C2H7O2N3 in P-1, #2 was studied in ML-HSE06, where its ε∞ equals 2.49.

Sr2In2Ge3 in C2/m was studied in ML-r2SCAN, where its plasma frequency equals 2.63 eV.